Machine-learning estimates, not calculations

| Formula | Symmetry | Case | Method | Result |
|---|---|---|---|---|
| zircon, ZrSiO4 | - | Sb in interstitial configuration in charge state +5 | ML-r2SCAN | migration enthalpy 1.92 eV |
| GaAs | - | vacancy-mediated Br_As (V_As partner) carrying total charge +3, zinc-blende | estimated HSE06 | migration barrier 2.41 eV |
| In2O3 | Ia-3 | Re in interstitial configuration [+2], bixbyite | surrogate r2SCAN | hopping barrier for long-range diffusion 1.73 eV |
| HfZrO4 | Pc | interstitial Cu diffusion, ordered ferroelectric, charge +1 | surrogate r2SCAN | migration enthalpy 1.2 eV |
| CdTe | F-43m | vacancy-assisted Zr on Cd sites (with V_Cd) with charge -2, zinc-blende | ML-predicted r2SCAN | energy barrier for diffusion (excluding formation) 1.43 eV |
| WSe2 | P63/mmc | 0 state of diffusing S interstitials, bulk 2H | ML-estimated r2SCAN | migration enthalpy 1.06 eV |
| Au | Fm-3m | vacancy-mediated Cu diffusion, fcc, on Au's site, paired with a vacancy of Au | ML-predicted r2SCAN | migration barrier 0.59 eV |
| C | Fd-3m | O_C–V_C complex in charge state 0, diamond-cubic | surrogate r2SCAN | migration barrier 6.3 eV |
| LiTaO3 | - | mobile interstitial Br in the +1 charge state, rhombohedral | surrogate r2SCAN | rate-limiting migration barrier 1 eV |
| SiC | P63mc | vacancy-assisted Sc on Si sites (with V_Si) in the 0 charge state, 4H | surrogate r2SCAN | hopping barrier for long-range diffusion 4.8 eV |
| α-quartz germanium oxide | - | migration of the vanadium interstitial, 3+ charge state | ML-estimated r2SCAN meta-GGA | migration barrier 0.9 eV |
| ZnS | - | Sn on interstitial sites in charge state 0, zinc-blende | ML-predicted r2SCAN | activation energy for migration 0.76 eV |
| wurtzite AlN | - | interstitial P in charge state +1 | surrogate HSE06 | rate-limiting migration barrier 1.29 eV |
| monoclinic HfO2 | - | In interstitial carrying total charge +1 | ML-predicted r2SCAN | hopping barrier for long-range diffusion 2.18 eV |
| ZrO2 | P42/nmc | +4 state of Ti on interstitial sites, tetragonal | ML-HSE06 | kinetic barrier to long-range diffusion 2.5 eV |
| Ge | - | Ga on the Ge site paired with a Ge vacancy in the +1 charge state, diamond-cubic | estimated r2SCAN | migration barrier 1.09 eV |